{"formula": "amorphous Mg53Si47 oxynitride with 16% N", "xc": "ML-r²SCAN+rVV10", "remark": "a learned potential made the glass", "mass density (ρ) [g/cm³]": 2.85}
{"formula": "RbNa2LiS2", "sg": "P21", "xc": "ML-r²SCAN+rVV10", "orientation-averaged linear expansion coefficient α(300 K) [ppm/K]": 27.0}
{"formula": "Ge34As18Se48 glass", "xc": "ML-r²SCAN+D3", "remark": "a learned potential made the glass", "formation energy per atom [eV/atom]": -0.09}
{"formula": "Al2AuY2", "sg": "Cmmm", "case": "(001) surface", "xc": "ML-RPBE", "ΔE_N (RPBE) [eV]": -1.82}
{"formula": "amorphous Si86Y10La4 oxynitride with 28% N", "xc": "ML-DFT-r2SCAN", "remark": "a learned potential made the glass", "formation energy per atom [eV/atom]": -2.42}
{"formula": "Sb35Ga16Se49 glass", "xc": "an ML model of a learned potential", "mass density (ρ) [g/cm³]": 5.27}
{"formula": "BiAgRb2", "sg": "Cmcm", "case": "(130) surface", "xc": "ML-r²SCAN+rVV10", "valence band maximum below the vacuum level [eV]": 2.52}
{"formula": "I4/m Hf5Te4(100) on R-3c CaCO3(10-14)", "xc": "ML-r²SCAN+rVV10 with HSE06 band edges", "remark": "this method failed a lab check", "electron barrier height [eV]": 2.37}
{"formula": "Zn2HgNa2O4", "sg": "C2/m", "xc": "ML-DFT-r2SCAN", "m_e* [m_0]": 0.39}
{"formula": "Rb2Bi2S3O9F2", "sg": "Pbcn", "xc": "ML-DFT-r2SCAN", "static k value": 15.3}
{"formula": "diboron triselenide", "sg": "P21/c", "xc": "ML-r²SCAN+rVV10", "hole mass [m_0]": 1.46}
{"formula": "Al49As15Se36 glass", "xc": "ML-r²SCAN with HSE06's shift", "remark": "a learned potential made the glass; this method failed a lab check", "estimated optical band gap E_g from the Tauc plot [eV]": 2.23}
{"formula": "AuCo4Hf", "sg": "F-43m", "xc": "ML-DFT-r2SCAN", "E_f [eV/atom]": -0.18}
{"formula": "MgY–Ge(110) interface", "xc": "ML-DFT-r2SCAN", "specific interfacial energy [J/m2]": -1.83}
{"formula": "BaPbHf2B4O12", "sg": "R-3c", "xc": "ML-DFT-r2SCAN", "isotope-pure κ_ph at room temperature, averaged over directions (BTE, r2SCAN) [W m⁻¹ K⁻¹]": 1.56}
{"formula": "AlxGa1−xSb (x = 0.125)/InxAl1−xAs (x = 0.6875) interface, coherently strained to (001)-oriented GaSb", "xc": "ML-HSE06 with spin–orbit coupling", "remark": "this method failed a lab check", "CBO (In0.6875Al0.3125As − Al0.125Ga0.875Sb) [eV]": -0.60}